Estimates, from a fitted model

Columns: ML-estimated static permittivity; ML-estimated Vickers hardness [gigapascals]; ML-estimated band gap [eV]
SrHf0.55Ti0.45O3 = 57 10.3 3.53
Sr2ZnGe2O3.5Se3.5 = 9 3.50 2.98
F (Cmce) = 2.7 0.54 6.25
Tb2Ho2Al2O9 = 13 10.2 5.70
Eu2GeO4(CO3) = 11 7.7 3.34
Ga0.9FeAl0.1F6 = 7.2 4.25 4.26
Zr3SnS8 = 22 2.78 1.66
Li2CaV4O12 = 9 4.45 2.84
TaTi0.85AlV0.15O6 = 30 11.5 3.19
Mn0.89Fe0.11O = 19 5.3 3.40
Tl3AlSe3 = 26 0.78 1.45
NdHf3Ti3CrS15 = 33 3.15 0.72
Ti0.7Sn0.3PbO3 = 410 3.92 3.61
Ba3NiO4 = 20 4.42 2.28
CeSrSe3 = 17 2.08 1.64
BI2.7F0.3 = 4.7 1.13 3.46
LiFe(WS4)2 = 13 2.84 1.27
Ba3Ta2O8 = 15 4.32 5.17
BaSrGe3O8 = 10 5.7 4.69
Ta2BaO6 = 51 7.5 3.65
Mg2GdVO6 = 12 7.3 3.31
BaCuS2O6 = 7.5 3.20 3.07
neodymium orthoantimonate = 15 6.9 3.99
CsNdP2O7 = 8 4.40 6.66